# Approximate values from a learned model for possibly hypothetical materials (not simulated directly)

ML-r2SCAN+rVV10 run on rhombohedral Sr₉As₄S₁₅ [R3m] finished: predicted band gap = 2.23 eV
ML-r²SCAN run on CoSi/SiGe(110) interface finished: interface energy = 1.68 J/m²
ML-r²SCAN run on hexagonal Zr₃Np₃B₂Te₂ [P6₃/mmc] finished: bulk modulus = 90 GPa
an ML model of the study of adsorption in HSE06 (starting from r2SCAN's structures) run on orthorhombic Y₄MoTe₅ [Immm], (011)-oriented surface finished: adsorption energy of Cl by HSE06 = -2.22 eV
ML-r²SCAN run on HfAu4Zn3 [P4/mmm] finished: formation energy = -0.30 eV/atom
ML-r²SCAN run on orthorhombic NaGaTiSe₃ [Cmcm] finished: predicted band gap = 0.06 eV
ML-r2SCAN+rVV10 run on film of tetragonal BaNb₄O₆(001) on tetragonal Ti₅Te₄(110) (remark: this method failed a lab check) finished: work of separation = 0.92 J/m²
ML-HSE06 run on monoclinic K₃La₂YO₆ [C2/m] finished: predicted band gap = 5.26 eV
ML-r2SCAN+rVV10 run on film of hexagonal TaB₂(101̄1) on cubic NiSi₂(110) (remark: this method failed a lab check) finished: work of separation = 2.39 J/m²
ML-HSE06 run on Li3Ca2MgO4F3 [P21/m] finished: predicted band gap = 4.93 eV
ML-r²SCAN run on triclinic La₆Sc₅Al₂Ir₃Se₂₄ [P1̄] finished: electron effective mass = 1.86 m_e
ML-r2SCAN+rVV10 run on Na(110)–bismite-type Bi₂O₃(010) interface (remark: this method failed a lab check) finished: work of separation = 0.71 J/m²
ML-r2SCAN+rVV10 run on Cu(100)/1L ZrS₂ junction finished: unrelaxed work of separation = 1.27 J/m²
ML-r2SCAN+rVV10 run on monoclinic NaBa₇As₂SbTe₃ [P2₁/m] finished: predicted band gap = 1.19 eV
ML-r2SCAN+rVV10 run on monoclinic Li₄MgSeO₆ [C2/m], (111̄)-oriented surface finished: ionization potential = 5.64 eV
ML-r2SCAN+rVV10 run on CsNa2AcI6 [R3] finished: predicted band gap = 4.33 eV
ML-r²SCAN run on SnGeS2 [Pmn21] (remark: without LO-TO splitting) finished: highest zone-center phonon = 312 cm-1
ML-r²SCAN run on GaAl14Ge [Amm2] finished: predicted band gap = 0.00 eV
ML-r2SCAN+rVV10 run on glassy Ba–Si–O–N (31.2 at.% Ba, 16.8 at.% Si, 26 at.% O and 26 at.% N) (remark: a learned potential made the glass) finished: density = 4.88 g/cm³
ML-r2SCAN+rVV10 run on I4/mmm TaNi2(001) on Pnma GeSe(100) (remark: this method failed a lab check) finished: work of separation = 2.15 J/m²
ML-r²SCAN run on a-Fe₆₇Ni₁₃Co₁₂C₈ (remark: a learned potential made the glass; the modulus is about 15% above a fully relaxed glass's) finished: Young's modulus = 150 GPa
an ML model of a dielectric-dependent hybrid + SOC run on β-Al₂O₃/β-Ga₀.₅Al₁.₅O₃ heterojunction (substrate: β-Ga₂O₃(2̄01)) (remark: this method failed a lab check) finished: electron barrier from the first layer into the second = -0.49 eV
ML-r2SCAN+rVV10 run on non-crystalline (HfO₂)₀.₄₄₆(B₂O₃)₀.₂₀₅(CaO)₀.₃₄₉ (remark: a learned potential made the glass) finished: Young's modulus = 90 GPa
ML-r2SCAN+rVV10 run on Bi6WSe12 [R-3], temperature: 300 finished: mean lattice thermal conductivity with one isotope of each element at 300 K by the Boltzmann equation in r2SCAN = 0.78 W/(m K)
ML-r²SCAN run on La2ScZn5Cu18PdRu [P2/m], (102) surface finished: work function = 3.91 eV
ML-r2SCAN+U+rVV10 run on orthorhombic Co₂FeCl₆ [Ibam] finished: predicted band gap = 2.67 eV
ML-r2SCAN+rVV10 with HSE06 band edges run on orthorhombic SiS₂(010) on top of hexagonal MoTe₂(0001) finished: valence offset (film less substrate) = -1.83 eV
ML-RPBE run on tetragonal Pt₄WBrF₃ [P4₂/mmc], (001)-oriented surface finished: adsorption energy of H by RPBE = -0.18 eV
ML-HSE06 + SOC run on Ge₀.₇₁₈₇₅Si₀.₂₈₁₂₅/Ge₀.₁₈₇₅Si₀.₈₁₂₅ heterojunction (substrate: Si₀.₅Ge₀.₅(001)) (remark: this method failed a lab check) finished: hole barrier from the first layer into the second = 0.40 eV
ML-r²SCAN run on crystalline Ni₃Ir–amorphous HfO₂ interface (remark: a learned potential made the glass) finished: unrelaxed work of separation = 1.59 J/m²
ML-r²SCAN run on NaBaGa10 [Pmmm], (101) surface finished: surface energy = 0.52 J/m2
ML-r2SCAN+rVV10 run on non-crystalline (ZnO)₀.₇₃(GeO₂)₀.₁₇(WO₃)₀.₁ (remark: a learned potential made the glass) finished: formation energy = -1.73 eV/atom